Estimates for ideal, clean interfaces

We ran ML-predicted r²SCAN+rVV10 on B2 PrMg(100) on hexagonal Tb(10-10) and found that its work of separation W_sep is 2.48 J/m2.
We ran ML-predicted r²SCAN+rVV10 on Pnma YScO3(001) on Pnma LaScO3(100) and found that its work of separation W_sep is 3.01 J/m2.
When Pm-3m LuMg(110) on Cmc21 Ca3Ti2O7(110) is calculated with ML-predicted r²SCAN+rVV10 (remark: this method failed a lab check: work of separation), the work of separation W_sep is 1.78 J/m2.
We ran ML-predicted r²SCAN+rVV10 on rhombohedral AlF3(11-20) on orthorhombic P2O5(100) and found that its work of separation W_sep is 0.65 J/m2.
When cubic BP(110) on rhombohedral Tl2O(0001) is calculated with ML-predicted r²SCAN+rVV10, the work of separation W_sep is 0.4 J/m2.
We ran ML-predicted r²SCAN+rVV10 on cubic HfB12(100) on rhombohedral InF3(10-14) (remark: this method failed a lab check: work of separation) and found that its work of separation W_sep is 2.19 J/m2.
We ran ML-predicted r²SCAN+rVV10 on P63/mmc Zr(0001) on Pm-3m CsCl(110) (remark: this method failed a lab check: work of separation) and found that its work of separation W_sep is 0.65 J/m2.
When cubic ScPd3(111) on hcp Os(10-11) is calculated with ML-predicted r²SCAN+rVV10, the work of separation W_sep is 4.69 J/m2.
When a Ti(0001)/Ti5Si3(10−10) (Mn5Si3 type) stack is calculated with ML-predicted r²SCAN+rVV10 (remark: this method has passed no lab check, and failed one on pairs that react), the work of separation W_sep is 4.32 J/m2.
We ran ML-predicted r²SCAN+rVV10 on R-3m RbNdO2(10-14) on Fm-3m Rb2Se(110) and found that its work of separation W_sep is 0.41 J/m2.
We ran ML-predicted r²SCAN+rVV10 on hexagonal TiB2(10-12) on cubic ScPdSb(100) (remark: this method failed a lab check: work of separation) and found that its work of separation W_sep is 2.88 J/m2.
We ran ML-predicted r²SCAN+rVV10 on R3m NiS(10-11) on Pm-3m SrHg(100) and found that its work of separation W_sep is 3.01 J/m2.
When fcc Cu(110) on tetragonal Sr4P2O(001) is calculated with ML-predicted r²SCAN+rVV10 (remark: this method failed a lab check: work of separation), the work of separation W_sep is 1.54 J/m2.
We ran ML-predicted r²SCAN+rVV10 on hexagonal BN(0001) on tetragonal SrAu2O4(110) and found that its work of separation W_sep is 0.35 J/m2.
When a Zn(0001)/ZnWO4(010) (wolframite type) stack is calculated with ML-predicted r²SCAN+rVV10 (remark: this method failed a lab check: a work of adhesion's change between two substrates), the work of separation W_sep is 0.42 J/m2.
We ran ML-predicted r²SCAN+rVV10 on TiSi2(010) (Fddd) on orthorhombic IrSi(101) and found that its work of separation W_sep is 3.13 J/m2.
We ran ML-predicted r²SCAN+rVV10 on P21/m ZrSe3(001) on Fm-3m KBr(110) and found that its work of separation W_sep is 0.24 J/m2.
When orthorhombic PtSi(101) on WC-type ZrTe(10-11) is calculated with ML-predicted r²SCAN+rVV10, the work of separation W_sep is 2.51 J/m2.
When P4/mbm Nb3B2(110) on Fm-3m BaS(100) is calculated with ML-predicted r²SCAN+rVV10 (remark: this method failed a lab check: work of separation), the work of separation W_sep is 1.42 J/m2.
We ran ML-predicted r²SCAN+rVV10 on tetragonal Zr3Te(100) on orthorhombic ScGe2(010) and found that its work of separation W_sep is 2.86 J/m2.
We ran ML-predicted r²SCAN+rVV10 on rhombohedral TlBiS2(0001) on orthorhombic CaSO4(001) and found that its work of separation W_sep is 0.23 J/m2.
When fcc Ni(111) on rhombohedral CaCO3(0001) is calculated with ML-predicted r²SCAN+rVV10 (remark: this method failed a lab check: work of separation), the work of separation W_sep is 0.84 J/m2.
We ran ML-predicted r²SCAN+rVV10 on monoclinic Ni3Sn4(001) on L12 Ni3Si(111) and found that its work of separation W_sep is 2.9 J/m2.
We ran ML-predicted r²SCAN+rVV10 on rock-salt InTe(111) on hexagonal Pt2B(0001) and found that its work of separation W_sep is 2.26 J/m2.
We ran ML-predicted r²SCAN+rVV10 on orthorhombic Na2PtO2(001) on orthorhombic Li2PdO2(001) and found that its work of separation W_sep is 1.31 J/m2.
When trigonal NiTe2(0001) on B2 TbMg(100) is calculated with ML-predicted r²SCAN+rVV10, the work of separation W_sep is 2.66 J/m2.
We ran ML-predicted r²SCAN+rVV10 on a Rh(001)/LaAlO3(10−14) (rhombohedral perovskite type) stack (remark: this method failed a lab check: a work of adhesion's change between two substrates) and found that its work of separation W_sep is 1.71 J/m2.
We ran ML-predicted r²SCAN+rVV10 on Fm-3m Co2FeSi(110) on Pnma Cr3C2(100) and found that its work of separation W_sep is 4.93 J/m2.
When a Sr(001)/ZnO(11−20) (wurtzite type) stack is calculated with ML-predicted r²SCAN+rVV10 (remark: this method failed a lab check: a work of adhesion's change between two substrates), the work of separation W_sep is 1.45 J/m2.
When Fm-3m ScSe(100) on Fm-3m PbSe(111) is calculated with ML-predicted r²SCAN+rVV10 (remark: this method failed a lab check: work of separation), the work of separation W_sep is 0.44 J/m2.
We ran ML-predicted r²SCAN+rVV10 on a Zn(0001)/Zr-terminated SrZrO3(010) (orthorhombic perovskite type) stack (remark: this method failed a lab check: a work of adhesion's change between two substrates) and found that its work of separation W_sep is 0.81 J/m2.
We ran ML-predicted r²SCAN+rVV10 on hexagonal WN(0001) on trigonal Ag2F(10-10) and found that its work of separation W_sep is 2.74 J/m2.